| Crystal | Space group | Case | Functional | Surface energy σ [J/m^2] |
|---|---|---|---|---|
| (10-11)-oriented Sc2GeTe surface | P63/mmc | - | ML-LDA | 1.11 |
| (10-1)-oriented Ti2MnNi3Sb3 surface | C2 | - | ML-r2SCAN | 1.55 |
| (001)-oriented BaAgAl surface | C2/m | - | ML-r2SCAN | 0.44 |
| (01-18)-oriented TiTa3Ir4 surface | R-3m | - | ML-r2SCAN | 2.34 |
| (111)-oriented CuPd2Te2 surface | C2 | - | ML-r2SCAN | 0.48 |
| ZnAl3GeN5 | P1 | (2-12) surface | ML-r2SCAN | 2.21 |
| (100)-oriented ZnInHfN3 surface | Cc | - | ML-r²SCAN+rVV10 | 1.65 |
| (110)-oriented Sr10La13NbZnO33 surface | P-1 | - | ML-r2SCAN | 0.79 |